Crystal  Method  Remark  Electron barrier [eV]
amorphous Ba0.7Zr0.3O1.3 on monolayer MoSe2  ML-r2SCAN with hybrid band edges  a learned potential made the glass; this method failed a lab check  3.03
HfxSi1−xO2 (x = 0.9)/Ge7Sn gate stack  ML-r2SCAN with hybrid band edges  a learned potential made the glass; this method failed a lab check  3.23
Ta0.7Nd0.3O2.2/GaN gate stack  ML-r2SCAN with hybrid band edges  a learned potential made the glass; this method failed a lab check; 4f levels left out  1.57
amorphous Si0.9Al0.1O1.19N0.51 on Si  ML-r2SCAN with hybrid band edges  a learned potential made the glass; this method failed a lab check  2.45
Ti0.9Mg0.1O1.9/Ge gate stack  ML-r2SCAN with hybrid band edges  a learned potential made the glass; this method failed a lab check  1.18
Ti0.6Be0.4O1.16N0.29/GaN gate stack  ML-r2SCAN with hybrid band edges  a learned potential made the glass; this method failed a lab check  0.45
La0.8Hf0.2O1.6/Ge gate stack  ML-r2SCAN with hybrid band edges  a learned potential made the glass; this method failed a lab check  2.82
Zr0.7Y0.3O1.85/4H-SiC gate stack  ML-r2SCAN with hybrid band edges  a learned potential made the glass; this method failed a lab check  0.28
Hf0.9Sc0.1O1.95/InP gate stack  ML-r2SCAN with hybrid band edges  a learned potential made the glass; this method failed a lab check  2.65
amorphous Dy0.7Ti0.3O1.2N0.3 on 4H-SiC  ML-r2SCAN with hybrid band edges  a learned potential made the glass; this method failed a lab check; 4f levels left out  -0.19
Hf2Tb2O7/monolayer WSe2 gate stack  ML-r2SCAN with hybrid band edges  a learned potential made the glass; this method failed a lab check; 4f levels left out  2.34
Ge0.7Hf0.3O1.71N0.19/GaN gate stack  ML-r2SCAN with hybrid band edges  a learned potential made the glass; this method failed a lab check  1.24
TmSmO3/InAs gate stack  ML-r2SCAN with hybrid band edges  a learned potential made the glass; this method failed a lab check; 4f levels left out  3.10
La0.5Ba0.5O1.5N0.17/monolayer MoTe2 gate stack  ML-r2SCAN with hybrid band edges  a learned potential made the glass; this method failed a lab check  2.38
Sm0.8Ti0.2O1.6/Si gate stack  ML-r2SCAN with hybrid band edges  a learned potential made the glass; this method failed a lab check; 4f levels left out  1.56
Sc0.8Tm0.2O1.09N0.27/GaN gate stack  ML-r2SCAN with hybrid band edges  a learned potential made the glass; this method failed a lab check; 4f levels left out  1.26
Zn0.6Al0.4O1.2/Si gate stack  ML-r2SCAN with hybrid band edges  a learned potential made the glass; this method failed a lab check  -0.01
HfxSi1−xO2 (x = 0.9)/4H-SiC gate stack  ML-r2SCAN with hybrid band edges  a learned potential made the glass; this method failed a lab check  1.08
TbTaO4/monolayer MoS2 gate stack  ML-r2SCAN with hybrid band edges  a learned potential made the glass; this method failed a lab check; 4f levels left out  2.29
Al0.7Si0.3ON0.43/GaSb gate stack  ML-r2SCAN with hybrid band edges  a learned potential made the glass; this method failed a lab check  2.49
Zn0.9Sc0.1O1.05/monolayer WSe2 gate stack  ML-r2SCAN with hybrid band edges  a learned potential made the glass; this method failed a lab check  0.02
amorphous In0.6Al0.4O1.5 on Si  ML-r2SCAN with hybrid band edges  a learned potential made the glass; this method failed a lab check  -0.80
amorphous Si0.7Y0.3O0.74N0.74 on GaN  ML-r2SCAN with hybrid band edges  a learned potential made the glass; this method failed a lab check  2.25
La0.9Sc0.1O1.09N0.27/monolayer MoSe2 gate stack  ML-r2SCAN with hybrid band edges  a learned potential made the glass; this method failed a lab check  2.47